According to ML-r2SCAN, Hf$_3$Hg$_2$B$_5$ (P$\bar{3}$m1, trigonal) has a product of resistivity and electron mean free path along the most favourable axis of 15 ×10⁻¹⁶ Ω m².
According to ML-HSE06, SrAlSiN$_3$ (Cc, monoclinic) has a cell volume per atom of 12 Å³ per atom.
According to ML-r2SCAN+rVV10, a Sc$_2$C (0001) [P$\bar{3}$m1]/Ti$_5$Si$_3$ (10$\bar{1}$0) [P6$_3$/mcm] stack has a contact potential difference Φ(Sc$_2$C) − Φ(Ti$_5$Si$_3$) of 0.1 eV.
At the ML-r2SCAN level, Rb$_{12}$Co$_6$Pb (Im$\bar{3}$, cubic) shows a fractional change in magnetic moment per fractional change in volume of 0.3.
At the ML-r2SCAN level, Yb$_2$MgScZn$_3$Ni$_2$ (I4mm, tetragonal) shows a ρ of 7.4 g/cc.
At the ML-r2SCAN level, HoMoO₄F (P2₁/c) (T/K = 300) shows a four-phonon share of heat-carrying phonon scattering in per cent of 13.
At the ML-r2SCAN level, NbV$_7$Ga$_7$Ge$_8$Pt (P$\bar{6}$m2, hexagonal) shows a cohesive energy (E$_{coh}$) of 4.3 eV atom⁻¹.
According to ML-r2SCAN+rVV10, LiBTe$_2$ (I$\bar{4}$2d, tetragonal) has a first-order pressure coefficient of the electronic gap of -79 meV/GPa.
According to ML-PBEsol, La$_2$Ho$_3$Ru$_2$ (C2/c, monoclinic) (remark: 4f moments left out) has a magnetization M of 0.00 μB/atom.
At the ML-r2SCAN with spin–orbit coupling level, Al$_{28}$H$_{37}$Br$_3$O$_9$ (P1, triclinic) shows a magnitude of the conduction-band spin splitting of 0 meV.
At the ML-r2SCAN shifted to the HSE06 gap level, NaCd$_2$InS$_4$ (I$\bar{4}$2m, tetragonal) shows a refractive index for 589 nm light polarised normal to the c axis of 2.3.
According to ML-r2SCAN, a neutral O vacancy in Ra5V4O15 (P-3m1) (O-rich) has an unrelaxed E$_{form}$ of 5 eV.
At the ML-r2SCAN shifted to the HSE06 gap with spin–orbit coupling level, Rb$_2$FeBr$_5$ (Pnma, orthorhombic) shows a η$_{max}$ of an ideal 0.5 μm thick solar cell (direct transitions only) of 11 %.
At the ML-r2SCAN+rVV10 level, amorphous Sb-Se-Ga (32 at.% Se and 13 at.% Ga, balance Sb) (remark: a learned potential made the glass) shows an average coordination number Z of 3.
At the ML-r2SCAN+rVV10 level, Zr$_2$Se$_2$Cu (Pbam, orthorhombic) shows an electronic DOS g(E$_F$) of 0.49 per eV per atom.
According to ML-r2SCAN, YPt2Al2 (P41212) has an average interband dielectric loss factor ε″ over the 800–2500 nm band of 43.
At the ML-DD-r2SCANH with spin-orbit coupling level, nickel molybdate (P2$_1$/c, monoclinic) shows a DD-r2SCANH minimum direct gap minus fundamental gap of 0.04 eV.
According to ML-r2SCAN, the (01$\bar{1}$3) Sc$_2$InN$_3$ surface (P$\bar{3}$m1, trigonal) has a half the trace of the surface stress tensor (tensile positive) of 2.2 N/m.
According to ML-r2SCAN, Li$_3$EuGa$_6$BiO$_2$F$_{19}$ (P4mm, tetragonal) has an interband part of Im ε(ω) at a photon energy of 2 eV of 0.21.
At the ML-r2SCAN level, Sr2Y4MgIn6Ag5 (P-4m2) shows a cohesive energy (E$_{coh}$) of 3.2 eV atom⁻¹.
At the ML-r2SCAN shifted to the HSE06 gap level, Ag2NpSe3 (Cmmm) shows an absorption threshold for vertical transitions at α = 1 μm⁻¹ of 1.2 eV.
At the ML-r2SCAN+U level, KCl3Fe(C2O4)3 (C2/c) shows an average elastic wave velocity v$_m$ of 2.1 km s⁻¹.
At the ML-r2SCAN level, La$_2$CoPt$_4$Al$_3$ (P$\bar{4}$m2, tetragonal) shows a product of resistivity and electron mean free path along the most favourable axis of 16 ×10⁻¹⁶ Ω m².
At the ML-r2SCAN level, Pt2Ag4Pd5 (C2/m) shows an electronic DOS g(E$_F$) of 0.8 per eV per atom.